All results below come from a machine-learned surrogate that estimates what the named method would give; none is a calculation or measurement. Some random noise has been added.

Entry for P at a site normally held by Si at the interface between gadolinium (hcp) and SiGe (100) (remark: an idealized interface): ML-predicted r2SCAN best-site segregation energy (interface minus semiconductor interior) = -3.7 eV.
The ML-predicted r2SCAN data give the dopant segregation energy (positive if the dopant prefers the semiconductor interior to every interface site) for Al at an interstitial site at the plane of contact between lead (fcc) and silicon (100) (remark: an idealized interface) as -2.3 eV.
We report the ML-predicted r2SCAN interface segregation energy for Mg at a site normally held by Si sitting between the niobium film and the silicon (100) surface (remark: an idealized interface) as -2.0 eV.
With the ML-predicted r2SCAN functional, the segregation energy for amorphous La<sub>0.8</sub>Si<sub>0.2</sub>O<sub>1.6</sub> on silicon (100) with Ta at an interstitial site at the interface (remark: an idealized interface; a learned potential made the glass) works out to about -0.1 eV.
The bulk-to-interface transfer energy (dopant energy at the best interface site minus that in the semiconductor) that ML-predicted r2SCAN assigns to an extra Cl atom between lattice sites at the interface between Ti<sub>3</sub>Pd<sub>5</sub> and silicon (110) (remark: an idealized interface) is -2.99 eV.
Note on S on a host lattice site at the plane of contact between NbPt<sub>2</sub> and silicon (111) (remark: an idealized interface): segregation energy per atom (most stable interface position minus a position inside the semiconductor) with ML-predicted r2SCAN is -1.85 eV.
Estimated segregation energy per atom (most stable interface position minus a position inside the semiconductor) for a single B interstitial at the plane of contact between rhenium and silicon (111) (remark: an idealized interface) (ML-predicted r2SCAN): -3.6 eV.
The table lists the ML-predicted r2SCAN interface segregation energy (lowest-energy interface site minus semiconductor bulk site) for the B-on-Si substitution at the interface of silicon (100) with an overlayer of NbCr<sub>2</sub> (remark: an idealized interface) as about -1.0 eV.
Property: dopant segregation energy; system: Se occupying one Si site placed at the lanthanum monogermanide (relaxed from COD 7222537)-on-silicon (100) interface (remark: an idealized interface); ML-predicted r2SCAN value: -3.4 eV.
Using ML-predicted r2SCAN, we find that the solute segregation energy (energy with the dopant at its preferred interface site less that with it in the semiconductor) for the P_Si substitutional defect at the interface that silicon (100) forms with amorphous SiO<sub>1.22</sub>N<sub>0.52</sub> (remark: an idealized interface; a learned potential made the glass) is -0.7 eV.
When Bi occupying one Si site at the interface of TiRh<sub>3</sub> (relaxed from COD 1537861) on SiGe (110) (remark: an idealized interface) is treated with ML-predicted r2SCAN, the segregation energy per dopant atom is -1.8 eV.
The entry for N on the Si sublattice at the interface between tantalum and silicon (110) (remark: an idealized interface) records the ML-predicted r2SCAN segregation energy (final minus initial energy as the dopant leaves the semiconductor interior for the best interface site) as about -4.13 eV.
Going by ML-predicted r2SCAN, the solute segregation energy (energy with the dopant at its preferred interface site less that with it in the semiconductor) for interstitial Ag at the plane of contact between TiPt<sub>3</sub> and germanium (100) (remark: an idealized interface) should be -1.3 eV.
Note on Co at an interstitial site at the plane of contact between rhenium and germanium (100) (remark: an idealized interface): segregation energy (negative when the best interface site is more stable than a site inside the semiconductor) with ML-predicted r2SCAN is -2.55 eV.
Next is one H atom in an interstitial position where tantalum carbide meets silicon (110) (remark: an idealized interface), where ML-predicted r2SCAN puts the bulk-to-interface segregation energy at -1.1 eV.
For reference, the ML-predicted r2SCAN interface segregation energy (lowest-energy interface site minus semiconductor bulk site) for W at an interstitial site at the interface between Rh<sub>2</sub>Si and silicon (111) (remark: an idealized interface) is -2.5 eV.
For the Se_Ge substitutional defect at the germanium (110) face beneath a layer of trimolybdenum silicide (A15) (remark: an idealized interface), the bulk-to-interface transfer energy (dopant energy at the best interface site minus that in the semiconductor) expected from ML-predicted r2SCAN is -2.0 eV.
